# Values estimated by a neural network for real and hypothetical materials (not first-principles results)

Re(10-10)/1L antimonene junction; ML-r²SCAN+rVV10; unrelaxed work of separation 3.23 J/m²
ZrSiTe/1L BiOCl junction; ML-r²SCAN+rVV10; unrelaxed work of separation 0.20 J/m²
Pb(110)/1L Bi₂Se₃ junction; ML-r²SCAN+rVV10; unrelaxed work of separation 0.47 J/m²
TiTe₂/1L ZrNCl junction; ML-r²SCAN+rVV10; unrelaxed work of separation 0.22 J/m²
Mg(10-10)/1L GeS junction; ML-r²SCAN+rVV10; unrelaxed work of separation 0.78 J/m²
Y(0001)/1L PdS₂ junction; ML-r²SCAN+rVV10; unrelaxed work of separation 6.06 J/m²
TiS₂/1L ZrSe₃ junction; ML-r²SCAN+rVV10; unrelaxed work of separation 0.30 J/m²
TaS₂/1L ZrNCl junction; ML-r²SCAN+rVV10; unrelaxed work of separation 0.24 J/m²
ZrSiS/1L PdS₂ junction; ML-r²SCAN+rVV10; unrelaxed work of separation 0.29 J/m²
Ir(111)/1L MoSe₂ junction; ML-r²SCAN+rVV10; unrelaxed work of separation 1.24 J/m²
monolayer SnO on Ir(110); ML-r²SCAN+rVV10; unrelaxed work of separation 2.95 J/m²
HfSiS/1L WSSe (Se side down) junction; ML-r²SCAN+rVV10; unrelaxed work of separation 0.30 J/m²